formula, symmetry, system, theory, result
MgFeV(P₂O₇)₂, "P1, triclinic", (001) slab, ML-DFT-r2SCAN, VBM depth below vacuum 6.55 eV
CAs₂O₅, "P1, triclinic", -, ML-DFT-HSE06, ΔEf -1.17 eV atom⁻¹
iron indium selenide, "P3̄1m, trigonal", -, ML-r2SCAN+rVV10, compression modulus 33.6 GPa
Ni(NO₃)₂·2H₂O, "P2₁/c, monoclinic", -, ML-r2SCAN+rVV10, shear modulus G 18.5 GPa
MgRh₂Ga, "Fm3̄m, cubic", (111) slab, ML-DFT-r2SCAN, work function φ 3.91 eV
YBiSiO₅, "C2/c, monoclinic", -, ML-DFT-r2SCAN, me* 1.30 m_0
Cmc2₁ ZrGeTe₄ (010) grown on Pnma TcP₃ (100), -, -, ML-r2SCAN+rVV10 with HSE06 band edges, valence band lineup (ZrGeTe₄ measured from TcP₃) 0.44 eV
TiGeRuO₆, "P2₁, monoclinic", -, ML-DFT-r2SCAN, total (electronic + ionic) dielectric constant 34.5